A fitted model's guesses for known or invented materials (not calculations)

When a neutral vacant Se site in Na2Se5 (C2/m) (Se-rich) is calculated with ML-r2SCAN+rVV10, the formation energy is 0.33 eV.
We ran ML-HSE06 with spin-orbit coupling where it matters, over all directions on K2Rb2In5AsP7 (P-1) and found that its CBM effective mass is 0.63 mₑ.
We ran ML-r²SCAN on a neutral vacant N site in TaMo2N (P4/nmm) (N-rich) and found that its formation energy is 2.89 eV.
When a (11-20)-oriented surface of Zr9O2Cl4 (P-3c1) is calculated with ML-r²SCAN, the surface energy is 1.08 J m⁻².
When Ag2MgZrO4 (I-4) is calculated with ML-r²SCAN, the B_0 is 90 GPa.
When a-Ta0.9Sc0.1O2.06N0.23 in contact with InGaAs2 is calculated with ML-r2SCAN with hybrid band edges (remark: a learned potential made the glass; this method failed a lab check), the E_c(Ta0.9Sc0.1O2.06N0.23) - E_c(InGaAs2) is 1.93 eV.
When a (010)-oriented surface of SrYSi2 (Amm2) is calculated with ML-r²SCAN, the surface energy is 0.77 J m⁻².
When a crystalline Mo3WC4/a-HfO2 gate stack, with 4.5 O/nm² at the interface is calculated with ML-r²SCAN (remark: a learned potential made the glass), the unrelaxed work of adhesion is 2.97 J m⁻².
We ran ML-HSE06 + SOC on the GaAsP (P content 68.75%)/InGaP (In content 37.5%) interface, coherently strained to (001)-oriented InP (remark: this method failed a lab check) and found that its E_c(In0.375Ga0.625P) - E_c(GaAs0.3125P0.6875) is 0.10 eV.
When CuMnAsO6 (P-31c) is calculated with ML-r2SCAN+U, the E_form is -1.25 eV atom⁻¹.
We ran ML-r²SCAN on a crystalline Al3Mo/a-Al2O3 gate stack (remark: a learned potential made the glass; this method failed a lab check) and found that its EWF is 3.78 eV.
When Sc4CuRh2Pt (R-3m) is calculated with ML-r²SCAN, the E_form is -0.91 eV atom⁻¹.
When Zn2Mn(VO4)2 (P21/c) is calculated with ML-r2SCAN+U, the predicted band gap is 2.33 eV.
We ran ML-r²SCAN on BaNiIn6 (P4/mmm) and found that its B_0 is 53 GPa.
When Nb (110) on MoO2 (100) (tugarinovite type) is calculated with ML-r2SCAN+rVV10 (remark: this method failed a lab check), the interface separation energy is 3.04 J m⁻².
We ran ML-r2SCAN+rVV10 with HSE06 band edges on a film of Pa-3 ZnSe2 (110) on Fd-3m ZnAl2S4 (110) and found that its E_v(ZnSe2) - E_v(ZnAl2S4) is 1.49 eV.